# Output of a DFT surrogate for materials that may not exist (not simulated directly)

Calculations on a neutral missing tellurium atom (v_Te) in BaSb4Te7 [#164] (Te-rich) with ML-r²SCAN+rVV10 yield a formation enthalpy of 1.54 eV.
Calculations on a neutral missing nitrogen atom (v_N) in ordered Zr0.25Ti0.75N [#65] (N-rich) with ML-DFT (r2SCAN) yield a formation enthalpy of 3.08 eV.
Calculations on MgTaB4 [#164] with ML-DFT (r2SCAN) yield a predicted bandgap energy of 0.00 eV.
With ML-DFT (r2SCAN), we obtain for the (B_S + S_B) defect complex in LiBS3 [#136] (charge: 0) a defect formation energy E_form of a closely spaced antisite pair of 4.31 eV.
Calculations on the (As_La + La_As) defect complex in LaNi5As2 [#71] (charge: 0) with ML-DFT (r2SCAN) yield a defect formation energy E_form of a closely spaced antisite pair of 3.81 eV.
Calculations on amorphous Al0.8Hf0.2O0.97N0.42 on monolayer MoTe2 with ML-r²SCAN with hybrid band edges (remark: a learned potential made the glass; this method failed a lab check) yield a conduction band step from MoTe2 to Al0.8Hf0.2O0.97N0.42 of 1.45 eV.
Calculations on Al2ZnGa2P4S [#160] with ML-hybrid DFT (HSE06) yield an electronic contribution to the dielectric constant of 7.39.
Calculations on Al3Sc(111) on Sr-terminated SrHfO3(010) with ML-r²SCAN+rVV10 (remark: this method failed a lab check) yield an interfacial work of separation of 1.03 J m⁻².
Calculations on a (310)-oriented Na4Pt6Ga7 surface [#229] with ML-DFT (r2SCAN) yield a work function Φ of 3.37 eV.
Calculations on ScNi3Ga2 [P6/mmm] with ML-DFT (r2SCAN) yield a predicted bandgap energy of 0.00 eV.
With ML-DFT (r2SCAN), we obtain for a (110)-oriented CuZnAs surface [#216] a work function Φ of 4.60 eV.
Calculations on Rh24NbSb7Te48 [P1] with ML-r²SCAN+rVV10 yield a modulus of rigidity (G) of 36.3 GPa.
Calculations on CuVF8 [#5] with ML-DFT (r2SCAN) yield an enthalpy of formation of -2.39 eV/atom.
Calculations on a hydrogen interstitial defect (H_i) in ordered Mg0.5Zn0.5Te [#31] (in the growth that favours it most) with ML-r²SCAN+rVV10 with HSE06 band edges (remark: further charges may be stable) yield a defect formation energy at mid-gap of 1.68 eV.
Calculations on Y and Fe on each other's sites in Y3FeO7 [P212121] (charge: 0) with ML-r²SCAN+U yield a defect formation energy E_form of a closely spaced antisite pair of 2.17 eV.
With ML-hybrid DFT (HSE06), we obtain for In5S5I [#11] an electronic contribution to the dielectric constant of 7.23.
Calculations on monolayer PdS2 on Cu3Au(111) with ML-r²SCAN+rVV10 with HSE06 band edges (remark: this method failed a lab check) yield a Schottky barrier height for electrons of 0.53 eV.
Calculations on a missing antimony atom (v_Sb) in Sb2OS2 [#160] with ML-r²SCAN+rVV10 with HSE06 band edges (remark: further charges may be stable) yield an acceptor level (0/-) above Ev of 0.11 eV.
Calculations on Zn3(FeO3)2 [P-1] with ML-DFT (r2SCAN) yield an electronic contribution to the dielectric constant of 4.90.
With ML-DFT (r2SCAN), we obtain for Nd7Al7Co3Rh3 [P4/mbm] an enthalpy of formation of -0.57 eV/atom.
With ML-DFT (r2SCAN), we obtain for a (1-31)-oriented InCu2C2S7 surface [#2] a surface energy γ of 0.14 J m⁻².
With ML-r²SCAN+rVV10, we obtain for the I4/mmm TiH2(101)/Fm-3m Ir(110) interface (remark: this method failed a lab check) an interfacial work of separation of 4.21 J m⁻².
With ML-r²SCAN+U, with HSE06's ε∞, we obtain for Lu2ZnCN2O3 [#148] a static εr of 11.4.
Calculations on a substitutional rhenium impurity at the niobium site (Re_Nb) in NbOF3 [#63] with ML-r²SCAN+rVV10 with HSE06 band edges (remark: further charges may be stable) yield an acceptor level (0/-) above Ev of 3.79 eV.